Formula  Space group  System  Functional  Remark  Result
Bi(BrH3)2(BrO2)2  #12  -  ML-r2SCAN+rVV10  -  estimated E_gap 2.09 eV
GaAlAs2(100) surface  #115  -  ML-DFT (r2SCAN)  -  surface energy per unit area 0.80 J/m^2
CaSO4  #19  -  ML-HSE06 with spin-orbit coupling where it matters, over all directions  -  effective mass of electrons 0.54 m0
NbRh3/SiGe(110)  -  -  ML-r2SCAN with HSE06 band edges  this method failed a lab check  n-type Schottky barrier height 0.76 eV
MoSb2O8(001) surface  #2  -  ML-DFT (r2SCAN)  -  surface energy per unit area 0.67 J/m^2
amorphous Mg25.9Al17.3Ta4.8O28.1N23.9  -  -  ML-r2SCAN with HSE06's shift  a learned potential made the glass; this method failed a lab check  estimated E_Tauc 3.66 eV
fcc Al(110) contact to RbHCl2(01-12) [R-3m]  -  -  ML-r2SCAN+rVV10 with HSE06 band edges  this method failed a lab check  n-type Schottky barrier height 2.12 eV
Ni4Mo3Pd  Pmmm  -  ML-DFT (r2SCAN)  -  ωp 5.01 eV
amorphous ZnSbTe (atomic ratio Zn:Sb:Te = 17:5:78)  -  -  ML-r2SCAN+rVV10  a learned potential made the glass  E 22.3 GPa
LiSbSi2O6  #139  -  ML-r2SCAN+U and HSE06  -  ε_inf 3.10
GaAsO3  R-3  temperature: 300  ML-r2SCAN+rVV10  -  isotopically pure average lattice thermal conductivity at 300 K (r2SCAN, BTE) 19.8 W m-1 K-1
fcc Pt(110) on Chevrel-phase Mo3Te4(01-12)  -  -  ML-r2SCAN+rVV10  this method failed a lab check  work of separation per unit area 2.03 J/m^2
Y3Ta3Fe2H2O16  #13  -  ML-r2SCAN+U  -  B0 151 GPa
interface between Pt(001) and B2O3(01−11) (trigonal boria type)  -  -  ML-r2SCAN+rVV10 with HSE06 band edges  -  n-type Schottky barrier height 4.12 eV
Zr2Si/InAs(110)  -  -  ML-DFT (r2SCAN)  -  interfacial energy 0.24 J/m^2
Re4Tc2Pd3O24  #4  -  ML-hybrid DFT (HSE06)  -  estimated E_gap 2.50 eV
Y3Al5O12  #230  C_O, in the growth regime where the defect forms most readily  ML-r2SCAN with HSE06 band edges  further charges may be stable  defect formation energy at mid-gap 4.34 eV
GaP/In0.125Ga0.875As0.625P0.375 on GaAs0.25P0.75(110)  -  -  ML-HSE06 + spin-orbit coupling  this method failed a lab check  valence band discontinuity ΔEv (positive if higher in GaP) -0.53 eV
Rh3Bi14(111) surface  #70  -  ML-r2SCAN+rVV10  -  vacuum work function 4.10 eV
Ag5Tl3(100) surface  #57  -  ML-DFT (r2SCAN)  -  surface energy per unit area 0.56 J/m^2
Fd-3m Fe3O4(100) on F-43m CdS(110), fit 2  -  -  ML-r2SCAN+rVV10 with HSE06 band edges  this method failed a lab check  n-type Schottky barrier height 0.15 eV
K7O2F3  #139  -  ML-r2SCAN+rVV10  -  mh* 2.04 m0
omega-phase Ti  -  Al in dilute solid solution  ML-DFT (r2SCAN)  -  solution energy relative to the elemental solute -0.91 eV
amorphous Al70Si20Au10 oxide  -  -  ML-r2SCAN with HSE06's shift  a learned potential made the glass; this method failed a lab check  estimated E_Tauc 4.75 eV
Sr2Pd3Bi4  I4/mmm  (101) surface  ML-DFT (r2SCAN)  -  adsorption energy of OH calculated with the r²SCAN functional -0.89 eV
Ba2ZnAsP  #59  -  ML-r2SCAN+rVV10  -  ΔHf -1.12 eV atom⁻¹
Na2NiFeF7  #74  -  ML-PBEsol+U  -  static dielectric constant 7.8
interface between AgMg(110) and N-ended MoN(11−20) (δ-MoN type)  -  -  ML-r2SCAN+rVV10  this method failed a lab check  interface separation energy 1.45 J/m^2
Cmme Pb2OClF(010) on F-43m ZnSe(100)  -  -  ML-r2SCAN+rVV10 with HSE06 band edges  -  valence band discontinuity ΔEv (positive if higher in Pb2OClF) -1.58 eV
amorphous In22.1Mg10.9Ga4W3.2O59.8  -  -  ML-r2SCAN with HSE06's shift  a learned potential made the glass; this method failed a lab check  estimated E_Tauc 3.09 eV
SiGe with an a-SrO0.86N0.1 overlayer  -  -  ML-r2SCAN with hybrid band edges  a learned potential made the glass; this method failed a lab check  electron barrier height 0.68 eV
K0.5Na0.5Ta0.5Sb0.5O3/BaZrO3 on KNbO3(001)  -  -  an ML model of a dielectric-dependent hybrid + spin-orbit coupling  this method failed a lab check  conduction band discontinuity ΔEc (positive if higher in BaZrO3) 0.47 eV